# Predictions of a model fitted to DFT for known or invented materials (not calculations)

compound, symmetry, case, method, remark, result
CuC₆N₂H₄SCl, "Ima2, no. 46", -, ML-r2SCAN+rVV10, -, predicted band gap 0.82 eV
Tl₃Zn₁₀Ga₃Te₈Se₈(001) slab, "C2/c, no. 15", -, ML-r2SCAN+rVV10, -, ionization energy 5.08 eV
In₃PO₄, "P6₃, no. 173", "point defect Cl_{O}, in the growth that favours it most", ML-r2SCAN with HSE06 band edges, further charges may be stable, formation energy with Fermi level in mid gap 1.90 eV
amorphous ZnInAlOx (Zn:In:Al = 67:22:11), -, -, ML-r2SCAN+rVV10, a learned potential made the glass, formation energy -1.80 eV/atom
C₄H₇N₅Se₂, "P2₁/c, no. 14", -, ML-r2SCAN+rVV10, -, hole mass 5.3 m_e
ordered ZnTe₀.₅S₀.₅, "Cm, no. 8", point defect Ni_{Zn}, ML-r2SCAN+rVV10 with HSE06 band edges, further charges may be stable, transition level above valence band (0/-1) 1.28 eV
Sr₄MnHfO₈, "Cmmm, no. 65", "point defect Vac_{Mn}⁰, Mn-rich", ML-r2SCAN+U, -, formation energy 10.67 eV
amorphous Ta42B41Sr17 oxide, -, -, ML-r2SCAN with HSE06's shift, a learned potential made the glass; this method failed a lab check, predicted Tauc gap 4.99 eV